Approximate values from a learned model for real and hypothetical materials:

BiMnIrO6 (Cc), calculated at 300 K by ML-r²SCAN+U → tunnelling contribution as a percentage of thermal conductivity 13
TaOBr3 (tantalum(V) oxybromide) (C2), calculated at 300 K by ML-r²SCAN+rVV10 → tunnelling contribution as a percentage of thermal conductivity 3
TbMg2Zn4As4N (P-1), calculated at 300 K by ML-r²SCAN → tunnelling contribution as a percentage of thermal conductivity 15
BaNiP4O12 (C2/c), calculated at 300 K by ML-r²SCAN+U → tunnelling contribution as a percentage of thermal conductivity 20
H8MoO6 (R-3), at 300 K by ML-r²SCAN → tunnelling contribution as a percentage of thermal conductivity 26
SrMg2F6 (P1), calculated at 300 K by ML-r²SCAN+U → tunnelling contribution as a percentage of thermal conductivity 24
Al2SeS4 (I4/m), calculated at 300 K by ML-r²SCAN → tunnelling contribution as a percentage of thermal conductivity 2
SrB2S4 (Cc), at 300 K by ML-r²SCAN → tunnelling contribution as a percentage of thermal conductivity 10